Estimated by a model fitted to DFT

P6/mmm BaAg5(10-10) on Pnma Ni2Si(001); estimated r²SCAN+rVV10; separation work 2.16 J/m2
I41/amd Mo2N(100) on I41md NbAs(103); estimated r²SCAN+rVV10; separation work 2.72 J/m2
tetragonal bismuth oxytelluride (101)/wurtz-stannite Cu2CdSiSe4(010); estimated r²SCAN+rVV10; separation work 0.37 J/m2
α-V3S(110)/cubic TiRu(100); estimated r²SCAN+rVV10; separation work 4.91 J/m2
lithium(110) bonded to SrVO3(110); estimated r²SCAN+rVV10 (remark: this method has passed no lab check, and failed one on pairs that react); ideal work of separation (W_sep) 1.77 J/m2
cubic calcium(111)/β-W(100); estimated r²SCAN+rVV10; separation work 2.65 J/m2
P6/mmm TiB2(0001) on Fd-3m YNi2(111); estimated r²SCAN+rVV10; separation work 5.46 J/m2
monoclinic molybdenum dioxide (100)/orthorhombic disilicon dinitride oxide (100); estimated r²SCAN+rVV10 (remark: this method failed a lab check: work of separation); separation work 3.31 J/m2
face-centered cubic nickel(100)/monoclinic niobium triselenide (001); estimated r²SCAN+rVV10; separation work 2.35 J/m2
α-Al(100)/cubic Sc4C3(110); estimated r²SCAN+rVV10 (remark: this method failed a lab check: work of separation); separation work 2.12 J/m2
tetragonal Ta2Se(001)/tetragonal Nb21S8(100); estimated r²SCAN+rVV10; separation work 1.59 J/m2
P-6m2 WC(11-20) on I4/mcm Mo5Si3(101); estimated r²SCAN+rVV10; separation work 5.48 J/m2
cerium(001) bonded to tantalum carbide (001); estimated r²SCAN+rVV10 (remark: this method has passed no lab check, and failed one on pairs that react); ideal work of separation (W_sep) 2.43 J/m2
delafossite PtCoO2(01-12)/monoclinic hafnium oxide (11-1); estimated r²SCAN+rVV10 (remark: this method failed a lab check: work of separation); separation work 1.37 J/m2
Pm-3m Sc3InN(100) on I4/mmm ZrH2(112); estimated r²SCAN+rVV10; separation work 2.08 J/m2
cubic tetrairon nitride (110)/cubic ceria(110); estimated r²SCAN+rVV10 (remark: this method failed a lab check: work of separation); separation work 3.16 J/m2
face-centered cubic silver(110)/cubic cesium tellurium chloride (110); estimated r²SCAN+rVV10 (remark: this method failed a lab check: work of separation); separation work 0.38 J/m2
cubic cobalt aluminide (110)/B20 PdGa(111); estimated r²SCAN+rVV10; separation work 3.16 J/m2
rhombohedral nickel titanate (10-11)/hexagonal zinc oxide (10-10); estimated r²SCAN+rVV10; separation work 1.53 J/m2
ruthenium aluminide (110) bonded to dititanium nitride (101); estimated r²SCAN+rVV10 (remark: this method has passed no lab check, and failed one on pairs that react); ideal work of separation (W_sep) 3.62 J/m2
cubic vanadium nitride (100)/tetragonal praseodymium oxybromide (001); estimated r²SCAN+rVV10 (remark: this method failed a lab check: work of separation); separation work 0.46 J/m2
hexagonal ruthenium(10-10)/triclinic calcium pyrovanadate (001); estimated r²SCAN+rVV10 (remark: this method failed a lab check: work of separation); separation work 1.4 J/m2
fcc copper(100)/cubic tetrairon nitride (100); estimated r²SCAN+rVV10; separation work 3.56 J/m2
α-Al(111)/tetragonal silver gallium selenide (110); estimated r²SCAN+rVV10 (remark: this method failed a lab check: work of separation); separation work 0.8 J/m2
P42/mnm IrO2(100) on Im-3m Ir3Ge7(110); estimated r²SCAN+rVV10; separation work 2.36 J/m2
tetragonal dysprosium oxytelluride (103)/cubic rubidium telluride (110); estimated r²SCAN+rVV10; separation work 0.4 J/m2
P6/mmm ZrB2(0001) on Pm-3m ErMg(100); estimated r²SCAN+rVV10; separation work 4.47 J/m2
B2 HoMg(110)/tetragonal tantalum dioxide (100); estimated r²SCAN+rVV10; separation work 2.39 J/m2
tetragonal Ta2Ni(110)/cubic Pd3Sn(111); estimated r²SCAN+rVV10; separation work 4.26 J/m2
hexagonal cadmium selenide (11-20)/chalcopyrite CaGeN2(110); estimated r²SCAN+rVV10; separation work 0.92 J/m2
fcc gold(111)/hexagonal Ti2AlC(0001); estimated r²SCAN+rVV10; separation work 4.27 J/m2
Fm-3m InTe(111) on Fd-3m C(111); estimated r²SCAN+rVV10 (remark: this method failed a lab check: work of separation); separation work 2.4 J/m2